Properties predicted by machine learning (not calculations):

With ML-r²SCAN, we obtain for the (30-31) facet of LuCd2 (P6/mmm, #191) a r²SCAN adsorption energy of O of -2.7 eV. With ML-r²SCAN, we obtain for the (0001) facet of RuIr3I8 (P-3m1, #164) a r²SCAN adsorption energy of H of 0.4 eV. Calculations on the (010) facet of Y2Rh5Pd3 (Cmc2_1, #36) with an ML model of the study of adsorption in HSE06+D4 (starting from r2SCAN's structures) yield a HSE06-D4 adsorption energy of CO of -2.4 eV. Calculations on the (100) facet of MgTiO4 (Cmmm, #65) with ML-RPBE yield a RPBE ΔE_ads(*H) of -0.8 eV. Calculations on the (2-1-16) facet of TaVSbTe6 (P3, #143) with an ML model of the study of adsorption in HSE06 (starting from r2SCAN's structures) yield an E_ads of H2O (HSE06) of -0.4 eV. Calculations on the (131) facet of Pt2Bi (C2/m, #12) with an ML model of the study of adsorption in HSE06+D4 (starting from r2SCAN's structures) yield a HSE06-D4 adsorption energy of OH of 0.6 eV. Calculations on the (110) facet of NbVZn4Ga2 (P4/mmm, #123) with ML-RPBE yield a RPBE ΔE_ads(*S) of -2.0 eV. With an ML model of the study of adsorption in HSE06+D4 (starting from r2SCAN+rVV10's structures), we obtain for the (10-14) surface of CaY3Au4 (R-3m) an adsorption energy of sulfur from HSE06 with the D4 dispersion correction of -2.9 eV. With an ML model of the study of adsorption in HSE06+D4 (starting from r2SCAN's structures), we obtain for the (100) facet of FeAl3O6 (P2_1/m, #11) an adsorption energy of hydrogen from HSE06 with the D4 dispersion correction of -0.5 eV. With an ML model of the study of adsorption in HSE06+D4 (starting from r2SCAN's structures), we obtain for the (0001) facet of TaVN4 (P6/mmm, #191) an adsorption energy of oxygen from HSE06 with the D4 dispersion correction of 1.8 eV. Calculations on the (110) facet of VFeAs2 (Pbcn, #60) with ML-r²SCAN yield a r²SCAN adsorption energy of O of -0.5 eV. With ML-RPBE, we obtain for the (11-21) facet of CaPdIn (P-62m, #189) an adsorption energy of OOH calculated with the RPBE functional of 2.2 eV.